None of the values below was calculated or measured; each is a machine-learned estimate of what the named method would yield. Some random noise has been added.

Here the binding energy Eb (neutral defects, energy released on pairing) for a fluorine–carbon defect pair (F_O–C_O) in cubic Y2O3 (Ia-3) is given by surrogate DFT-HSE06 as about 3.8 eV.
Surrogate DFT-HSE06 complex binding energy (neutral defects, energy released on pairing) for the Li interstitial neighboring a Bi-on-O substitution in bromellite (beryllia): 3.24 eV.
If you need the binding energy of the complex (positive = bound) for neutral pair from neutral constituents for the Y-vacancy pair (Y_Ti–V_O) in rutile (TiO2), surrogate DFT-HSE06 gives 2.6 eV.
Within the surrogate DFT-HSE06 approximation, the association energy (neutral defects, isolated defects minus complex) for substitutional Cu complexed with interstitial B in cubic diamond (C) takes the value about 5.9 eV.
For the association energy (neutral pair from neutral constituents, isolated defects minus complex) for an interstitial aluminum atom adjacent to a carbon substitutional on calcium (Al_i–C_Ca) in fluorite calcium difluoride, the surrogate DFT-HSE06 value is 4.40 eV.
When Te on O's site next to interstitial B in cubic Y2O3 (Ia-3) is treated with surrogate DFT-HSE06, the binding energy (positive if they attract) (between neutral defects) is about 0.3 eV.
For a substitutional Cr impurity at the Ga site adjacent to a substitutional Bi impurity at the N site in wurtzite GaN, the binding energy Eb for neutral defects (positive if bound) at the surrogate DFT-HSE06 level of theory is 1.6 eV.
If surrogate DFT-HSE06 is used for the complex formed by S incorporated on the P sublattice and Co incorporated on the Ga sublattice in GaP, the resulting binding energy (neutral defects, isolated defects minus complex) is 0.6 eV.
As for the O vacancy paired with Re incorporated on the Si sublattice (V_{O}–Re_{Si}) in zircon-type ZrSiO4, the E_bind (neutral defects, positive = bound) with surrogate DFT-HSE06 comes out at about 3.8 eV.
The binding energy (neutral defects, > 0 is attractive) obtained with surrogate DFT-HSE06 for the Li(i)-P(N) complex in cubic BN (boron nitride) (F-43m) is about 0.2 eV.
The entry for a vacancy of C next to interstitial Mn in 3C-SiC (F-43m) records the surrogate DFT-HSE06 Eb for neutral pair from neutral constituents (positive means attraction) as 3.61 eV.
Going by surrogate DFT-HSE06, the binding energy (positive if they attract) (between neutral defects) for the niobium–ruthenium complex (Nb_i–Ru_i) in hexagonal La2O3 (No. 164) should be about 1.5 eV.
Going by surrogate DFT-HSE06, the binding energy (positive if they attract) (between neutral defects) for a vacancy of Sb next to Sn on Ga's site in zinc-blende GaSb (F-43m) should be 1.8 eV.
